Estimates, from a fitted model

Each compound, then its ML-estimated band-gap energy [eV]
Al2LiS4Tl: 3.22
BaLaN7Si4: 4.59
PbS0.52Se0.48: 0.29
Cs1.84In0.16NaLuCl6: 6.03
CeCsO8Se2: 3.19
Zn0.05Mn0.95PS3: 2.97
LiGaS0.6Se1.4: 3.37
Sm3Te6Cr: 0.22
Sb1.95Bi0.05S3: 1.62
Mn0.4Co0.6Sb2O6: 1.91
ClInSb2Se4: 1.37
MnO6Si2Sr (No. 15): 5.14
Pb0.6Ge0.4S: 1.30
Ba2.7K0.3SnSb2S8: 1.78
Co4Ge2MgS11Zn4: 1.47
Yb0.96Zn0.04Cl3: 4.03
CsCr2Cu0.96Ag0.04Se4: 0.82
Se11Tl4V2: 1.06
P2Se8Zn3 (No. 118): 2.20
CdClO2Sb: 3.24
NdRhSe3: 0.73
Bi0.7Cr0.3SbTeSe2 (No. 166): 0.30
Ba0.9Sr0.1F2: 10.28
AlTe5TmZn2: 1.26
Cu3NO0.1584Se0.2376: 1.40
ordered Zn0.875Cd0.125Se: 2.48
LiGeBi3Te6: 0.27
AlS8TlW2: 1.94
K2SiAs1.97P0.03: 1.54
CsHgS3Yb: 2.46
AgBi2CsS4: 1.08
BaO8SV2: 1.94